Estimates, from a fitted model

ML-estimated direct gap [eV]
Cd0.6Ba0.4O is 2.44
CrGe4P4 is 0.74
rhombohedral Na0.891K0.099SnO2 (R-3m) is 3.25
YAl2O4 is 6.41
BaMgCaAs2 is 1.67
orthorhombic Ge0.03Sn0.97Se (Pnma) is 0.99
Mn2Os2O7 is 0.40
Cu0.78Be0.22O is 1.81
BaFeO2 is 1.96
Sn0.98Sb0.02S2 is 2.68
CdS13In8 is 2.47
Li1.96K0.04O is 7.27
Mg5Sn2As6 (Pbam) is 1.05
Si2SnH2C2N2Cl2 is 4.09
K2HgSiTe4 is 1.43
Cd3S2Cl2 is 3.76
tetragonal Zn0.99Cd0.01SnAs2 (I-42d) is 0.84
NaPrSrS3 is 3.53
CaTi4Cu3S12 is 0.60
C0.6Si0.4 is 4.59
Mo0.95Cr0.05O0.98 is 1.14
BGeH6C2NBr2 is 4.96
BaHoCuSe3 is 2.14
Mg0.6Sn0.4S is 2.20